{"formula": "BaSiSnWSe₆", "sg": "I4̄2d", "xc": "ML-HSE", "estimated electronic band gap [eV]": 1.38}
{"formula": "AlCdSb", "sg": "I4/mmm", "xc": "ML-r²SCAN", "G [GPa]": 18.1}
{"formula": "LaScO3/BaZr0.5Sn0.5O3 on Ba0.5Pb0.5TiO3(001)", "xc": "an ML model of a dielectric-dependent hybrid with spin–orbit coupling", "remark": "this method failed a lab check", "E_v(LaScO₃) - E_v(BaZr₀.₅Sn₀.₅O₃) [eV]": 0.61}
{"formula": "NiAl (110) (Pm3̄m)/KCl (100) (Fm3̄m) interface", "xc": "ML-r2SCAN+rVV10", "remark": "this method failed a lab check", "work of separation [J m⁻²]": 0.28}
{"formula": "Sr0.5Pb0.5TiO3/KNbO3 on SrTiO3(001)", "xc": "an ML model of a dielectric-dependent hybrid with spin–orbit coupling", "remark": "this method failed a lab check", "E_v(Sr₀.₅Pb₀.₅TiO₃) - E_v(KNbO₃) [eV]": 1.13}
{"formula": "Ta3Ba on amorphous HfO2", "xc": "ML-r²SCAN", "remark": "a learned potential made the glass", "rigid work of separation [J m⁻²]": 2.17}
{"formula": "ScAgZnGe₂", "sg": "I4̄m2", "xc": "ML-r²SCAN", "G [GPa]": 24.2}
{"formula": "Y₂Bi₄S₉", "sg": "P3̄c1", "case": "vacancy on the S sublattice, in the growth that favours it most", "xc": "ML-r2SCAN+rVV10 with HSE06 band edges", "remark": "further charges may be stable", "formation energy ΔE_f with the Fermi level at the center of the bandgap [eV]": 1.17}
{"formula": "Co₂Se₃I₂", "sg": "R3̄m", "xc": "ML-r2SCAN+rVV10", "G [GPa]": 18.9}
{"formula": "ML BiOBr in contact with Td-WTe₂", "xc": "ML-r2SCAN+rVV10 with HSE06 band edges", "remark": "this method failed a lab check", "n-type SBH [eV]": -0.16}
{"formula": "In₀.₆₂₅Al₀.₁₈₇₅Ga₀.₁₈₇₅As/In₀.₆₈₇₅Al₀.₃₁₂₅As₀.₆₂₅P₀.₃₇₅ heterostructure, strained to InP (001)", "xc": "ML-HSE06 with spin–orbit coupling", "remark": "this method failed a lab check", "E_v(In₀.₆₂₅Al₀.₁₈₇₅Ga₀.₁₈₇₅As) - E_v(In₀.₆₈₇₅Al₀.₃₁₂₅As₀.₆₂₅P₀.₃₇₅) [eV]": 0.22}
{"formula": "amorphous SiO₂/HfO₂ with a mixed-oxide dipole layer (75% Gd, 25% Nd)", "xc": "ML-r²SCAN", "remark": "a learned potential made the glass; this method failed a lab check; the HfO2 is largely crystalline", "change in threshold voltage [V]": -0.485}
{"formula": "Ru (0001) coating on TeO₂ (100) (paratellurite structure)", "xc": "ML-r2SCAN+rVV10", "remark": "this method failed a lab check", "work of separation [J m⁻²]": 1.41}
{"formula": "amorphous 29.9B₂O₃·36.4SiO₂·27.3BaO·6.5WO₃", "xc": "ML-r2SCAN+rVV10", "remark": "a learned potential made the glass", "elastic modulus (E) [GPa]": 41.8}
{"formula": "Na3U2HfN6", "sg": "C2/m", "xc": "ML-HSE", "estimated electronic band gap [eV]": 2.14}
{"formula": "MgF₂ (101) (P4₂/mnm) on CuGaSe₂ (110) (I4̄2d)", "xc": "ML-r2SCAN+rVV10 with HSE06 band edges", "E_v(MgF₂) - E_v(CuGaSe₂) [eV]": -5.56}
{"formula": "Ga₆B", "sg": "R3̄m", "xc": "ML-r²SCAN", "ΔE_f [eV atom⁻¹]": 0.12}
{"formula": "ErMg (100) (Pm3̄m)/ZnGa₂O₄ (100) (Fd3̄m) interface", "xc": "ML-r2SCAN+rVV10", "remark": "this method failed a lab check", "work of separation [J m⁻²]": 4.69}
{"formula": "RbSbOSe", "sg": "Cc", "xc": "ML-r2SCAN+rVV10", "electron effective mass [m₀]": 0.67}
{"formula": "silicon disulfide (SiS₂)", "sg": "I4̄2d", "case": "Sb at the Si position", "xc": "an ML model of the study of a defect (r2SCAN, against HSE06's band edges, with one trapped carrier's self-interaction removed)", "remark": "further charges may be stable", "defect formation energy (DFE) with E_F at the center of the band gap, under defect-favoring growth conditions [eV]": 1.32}
{"formula": "Ni₂RuAu₄", "sg": "I4/mmm", "xc": "ML-r²SCAN", "ΔE_f [eV atom⁻¹]": 0.16}
{"formula": "amorphous In52Zr26Ga22 oxide", "xc": "ML-r2SCAN+rVV10", "remark": "a learned potential made the glass", "elastic modulus (E) [GPa]": 114}
{"formula": "YbZn₁₃", "sg": "Fm3̄c", "xc": "ML-r²SCAN", "ΔE_f [eV atom⁻¹]": -0.19}
{"formula": "Ba8As5I", "sg": "I422", "xc": "ML-r2SCAN+rVV10", "electron effective mass [m₀]": 0.60}
{"formula": "TiZn5AgBe3", "sg": "P4mm", "xc": "ML-r²SCAN", "estimated electronic band gap [eV]": 0.00}
{"formula": "Ba₃Sc₂", "sg": "R3̄m", "xc": "ML-r²SCAN", "B_0 [GPa]": 13.9}
{"formula": "NbNi", "sg": "Pmma", "case": "(111) surface", "xc": "ML-r²SCAN", "E_surf [J m⁻²]": 2.31}
{"formula": "amorphous 69Ta₂O₅·31Ga₂O₃", "xc": "ML-r²SCAN", "remark": "a learned potential made the glass", "ε(0)": 14.9}
{"formula": "(001) ordered CaZnTe₁.₅S₀.₅ surface", "sg": "I4̄2d", "xc": "ML-r2SCAN+rVV10", "E_surf [J m⁻²]": 0.49}
{"formula": "K6InGa2Te7", "sg": "P21", "case": "N on Te's site", "xc": "ML-r2SCAN+rVV10 with HSE06 band edges", "remark": "further charges may be stable", "transition level ε(0/-1) measured from the VBM [eV]": 0.77}
{"formula": "C₁₁H₁₃Cl₂N₃OPt", "sg": "P1̄", "case": "V_C migration, ion charge: -1, path: the easiest", "xc": "ML-r2SCAN+rVV10 on a learned potential's paths", "barrier height for migration [eV]": 1.03}
{"formula": "a-Al₂O₃ covered by Ga₃Ba", "xc": "ML-r²SCAN", "remark": "a learned potential made the glass; this method failed a lab check", "gate electrode EWF [eV]": 3.29}